Crystal; Space group; Method; Conduction spin splitting coefficient α [eV Å]
LaAuS2; Pbcn; ML-r2SCAN with spin–orbit coupling; 0.0000
trigonal TlLaF6; P-31c; ML-r2SCAN with spin–orbit coupling; 0.0000
monoclinic AgP2 (silver diphosphide); P21/c; ML-r2SCAN with spin–orbit coupling; 0.0000
orthorhombic K4(H3AsO4)(HSeO4)2(SeO4); Pmc21; ML-r2SCAN with spin–orbit coupling; 0.0562
monoclinic Rb3Ca2PaSe6; C2/m; ML-r2SCAN with spin–orbit coupling; 0.0000
cubic Dy2AlVO6; I-43d; ML-r2SCAN with spin–orbit coupling; 0.0167
monoclinic C12H11N2O8V; P21/m; ML-r2SCAN with spin–orbit coupling; 0.0000
monoclinic BaYAgSe3; C2/m; ML-r2SCAN with spin–orbit coupling; 0.0000
monoclinic FrSrPaBr2F6; P21/m; ML-r2SCAN with spin–orbit coupling; 0.0000
tetragonal CaSO4 (anhydrous calcium sulfate); I41/a; ML-r2SCAN with spin–orbit coupling; 0.0000
orthorhombic La2UO6; Immm; ML-r2SCAN with spin–orbit coupling; 0.0000
cubic Cs2AgYF6; Fm-3m; ML-r2SCAN with spin–orbit coupling; 0.0000
monoclinic KAl5Se8; C2/m; ML-r2SCAN with spin–orbit coupling; 0.0000
K2TcAlH6; P-1; ML-r2SCAN with spin–orbit coupling; 0.0000
monoclinic Na2PbRh2O6; C2/m; ML-r2SCAN with spin–orbit coupling; 0.0000
monoclinic As2Sn3S8; C2/m; ML-r2SCAN with spin–orbit coupling; 0.0000